Approximate values: calculated results with some random noise added.

The approximate hybrid DFT (HSE06) result for the transition level below conduction band (0/-1) of a defect pair of a vacant aluminum site and gallium on the aluminum site in θ-aluminum(III) oxide (C2/m) is 5.3 eV.
The approximate hybrid DFT (HSE06) prediction for the transition level below conduction band (+3/+2) of a vacant nitrogen site in w-aluminium nitride is about 4.84 eV.
According to approximate hybrid DFT (HSE06), the transition level below conduction band (+3/+2) for a defect pair of nitrogen on the oxygen site and nitrogen on the oxygen site in rhombohedral lanthanum aluminium oxide (R3̄c) equals about 3.5 eV.
In the case of a defect pair of a single vacancy and substitutional arsenic in α-germanium, the transition level below conduction band (-2/-3) from approximate hybrid DFT (HSE06) is about -0.2 eV.
For a defect pair of nitrogen on the oxygen site and lanthanum on the zirconium site in zirconium(IV) silicate (ZrSiO₄) (I4₁/amd), approximate hybrid DFT (HSE06) gives the transition level below conduction band (-1/-2) as 3.28 eV.
If approximate hybrid DFT (HSE06) is used for a defect pair of a nitrogen interstitial and a nitrogen interstitial in 4H-carborundum (remark: the host may rearrange around N_i–N_i(+2)), the resulting transition level below conduction band (+2/0) is 1.40 eV.
Property: transition level below conduction band (+1/0); system: a defect pair of magnesium on the gallium site and carbon on the gallium site in wurtzite gallium mononitride; approximate hybrid DFT (HSE06) value: 2.6 eV.
In the approximate hybrid DFT (HSE06) description of As on Si's site next to a vacancy of Si in zinc-blende SiGe (F-43m, an ordered alloy) (remark: As_Si–v_Si(+1) can rearrange into a lower defect; at or just beyond a band edge in HSE06), the transition level below conduction band (+2/+1) is 1.14 eV.
For the transition level below conduction band (0/-1) for a defect pair of nitrogen on the selenium site and molybdenum on the tungsten site in 2H-tungsten(IV) selenide, the approximate hybrid DFT (HSE06) value is about 0.71 eV.
System: a defect pair of a vacant zinc site and magnesium on the zinc site in wurtzite zinc monoxide; functional: approximate hybrid DFT (HSE06); transition level below conduction band (+1/0): 2.1 eV.
For a defect pair of zirconium on the hafnium site and tantalum on the hafnium site in hafnium(IV) oxide (HfO₂) (Pca2₁), the transition level below conduction band (-1/-3) at the approximate hybrid DFT (HSE06) level of theory is 0.7 eV.
When Ca on Sn's site in rutile SnO2 (P42/mnm) is treated with approximate hybrid DFT (HSE06), the transition level below conduction band (-1/-2) is 1.40 eV.
Within approximate hybrid DFT (HSE06), the transition level below conduction band (-1/-2) for B on Si's site next to Sc on Si's site in 4H-SiC (P63mc) comes to 2.28 eV.
Turning to a vacant oxygen site in bixbyite diindium trioxide (Ia3̄), the approximate hybrid DFT (HSE06) transition level below conduction band (+2/+1) amounts to about -0.25 eV.
For a system consisting of substitutional arsenic in carbon (C) (Fd3̄m), the approximate hybrid DFT (HSE06) transition level below conduction band (+1/0) is about 0.13 eV.
Result for a defect pair of zirconium on the hafnium site and magnesium on the hafnium site in o-hafnium(IV) oxide (Pca2₁) (remark: the host may rearrange around Mg_Hf–Zr_Hf(+1)), approximate hybrid DFT (HSE06) level, transition level below conduction band (+1/0): 5.39 eV.
Approximate hybrid DFT (HSE06) | Mg on Al's site next to Zr on Al's site in alpha-Al2O3 (R-3c) | transition level below conduction band (0/-1) | about 1.60 eV
